Machine-learning estimates for real and hypothetical materials (not first-principles results)

Q: What does ML-r2SCANh give for GeSn3S4 (space group R3) (remark: without LO-TO splitting)?
A: The top optical phonon is 311 cm-1.

Q: What does ML-DFT (r2SCAN) give for FeHfSi2O7 (space group C2, monoclinic) (remark: without LO-TO splitting)?
A: The top optical phonon is 1046 cm-1.

Q: What does ML-DFT (r2SCAN) give for GaAgBaGe2 (space group C2, monoclinic) (remark: without LO-TO splitting)?
A: The top optical phonon is 213 cm-1.

Q: What does ML-r2SCAN+rVV10 give for ordered Sn0.5Si0.5OF2 (space group Cmme, orthorhombic) (remark: without LO-TO splitting)?
A: The top optical phonon is 1034 cm-1.

Q: What does ML-DFT (r2SCAN) give for ScCuSiS4 (space group I-4, tetragonal) (remark: without LO-TO splitting)?
A: The top optical phonon is 520 cm-1.

Q: What does ML-DFT (r2SCAN) give for Ti2CaTe5 (space group P-1, triclinic) (remark: without LO-TO splitting)?
A: The top optical phonon is 269 cm-1.

Q: What does ML-r2SCAN+rVV10 give for Zn3In2F8 (space group Pc) (remark: without LO-TO splitting)?
A: The top optical phonon is 475 cm-1.

Task: estimate the ML-HSEsol result for CsBaNbS4 (space group P21/m) (remark: without LO-TO splitting).
Answer: top optical phonon 469 cm-1

Task: estimate the ML-DFT (r2SCAN) result for Ta2O5 (space group P-31m, trigonal) (remark: without LO-TO splitting).
Answer: top optical phonon 925 cm-1

Task: estimate the ML-r2SCAN+U result for MoNiBa3O7 (space group I4mm, tetragonal) (remark: without LO-TO splitting).
Answer: top optical phonon 748 cm-1

Q: What does ML-r2SCAN+rVV10 give for BiAg3O (space group Pm-3m, cubic) (remark: without LO-TO splitting)?
A: The top optical phonon is 310 cm-1.

Task: estimate the ML-DFT (r2SCAN) result for CdAg2GeO4 (space group I-4, tetragonal) (remark: without LO-TO splitting).
Answer: top optical phonon 740 cm-1

Task: estimate the ML-DFT (r2SCAN) result for GdDySi6Bi6Pb2O26 (space group I4, tetragonal) (remark: without LO-TO splitting).
Answer: top optical phonon 1018 cm-1

Task: estimate the ML-r2SCAN+rVV10 result for GeBiTe3 (space group P21/m) (remark: without LO-TO splitting).
Answer: top optical phonon 186 cm-1

Task: estimate the ML-DFT (r2SCAN) result for Bi4Ga3VO13 (space group P4122, tetragonal) (remark: without LO-TO splitting).
Answer: top optical phonon 822 cm-1

Task: estimate the ML-DFT (r2SCAN) result for CuNbO4 (space group P21/c) (remark: without LO-TO splitting).
Answer: top optical phonon 821 cm-1

Q: What does ML-r2SCANh give for PtBeBr6 (space group C2221, orthorhombic) (remark: without LO-TO splitting)?
A: The top optical phonon is 534 cm-1.

Task: estimate the ML-r2SCAN+U result for LiMo3O16P3 (space group P-1, triclinic) (remark: without LO-TO splitting).
Answer: top optical phonon 1186 cm-1

Q: What does ML-r2SCAN+U give for Ag4CrV2Hf6O16 (space group R-3c, rhombohedral) (remark: without LO-TO splitting)?
A: The top optical phonon is 732 cm-1.

Task: estimate the ML-r2SCAN+rVV10 result for RbAsSeS2 (space group Immm, orthorhombic) (remark: without LO-TO splitting).
Answer: top optical phonon 450 cm-1

Q: What does ML-DFT (r2SCAN) give for Cu4GeO4 (space group P42/n, tetragonal) (remark: without LO-TO splitting)?
A: The top optical phonon is 769 cm-1.

Task: estimate the ML-DFT (r2SCAN) result for Y3Sb5O12 (space group I-43m, cubic) (remark: without LO-TO splitting).
Answer: top optical phonon 704 cm-1

Task: estimate the ML-DFT (r2SCAN) result for AlTi2 (space group P42/mnm, tetragonal) (remark: without LO-TO splitting).
Answer: top optical phonon 391 cm-1

Task: estimate the ML-r2SCAN+rVV10 result for CuLaGe6Te2S10 (space group P1, triclinic) (remark: without LO-TO splitting).
Answer: top optical phonon 406 cm-1

Task: estimate the ML-DFT (r2SCAN) result for Cs3Y(BO3)2 (space group P-3m1) (remark: without LO-TO splitting).
Answer: top optical phonon 1292 cm-1

Q: What does ML-DFT (r2SCAN) give for YO3H3 (space group P63/m, hexagonal) (remark: without LO-TO splitting)?
A: The top optical phonon is 3775 cm-1.

Task: estimate the ML-DFT (r2SCAN) result for Ti3O3N2 (space group Cmcm) (remark: without LO-TO splitting).
Answer: top optical phonon 790 cm-1

Q: What does ML-HSEsol give for Mg2K2SeS2 (space group Pmn21, orthorhombic) (remark: without LO-TO splitting)?
A: The top optical phonon is 391 cm-1.

Q: What does ML-DFT (r2SCAN) give for InKRb2F6 (space group P21/c, monoclinic) (remark: without LO-TO splitting)?
A: The top optical phonon is 493 cm-1.

Task: estimate the ML-r2SCAN+rVV10 result for AlAgTeS (space group Cc, monoclinic) (remark: without LO-TO splitting).
Answer: top optical phonon 421 cm-1

Task: estimate the ML-DFT (r2SCAN) result for BeLi6O4 (space group P21, monoclinic) (remark: without LO-TO splitting).
Answer: top optical phonon 846 cm-1

Task: estimate the ML-r2SCAN+rVV10 result for Ba3Ge4Se (space group P63mc, hexagonal) (remark: without LO-TO splitting).
Answer: top optical phonon 248 cm-1